Surrogate-model predictions

When orthorhombic CsS(101) covered by monoclinic MoTe2(001) is calculated with ML-r2SCAN+rVV10 (remark: this method failed a lab check: work of separation), the interfacial work of separation is 0.26 J/m^2.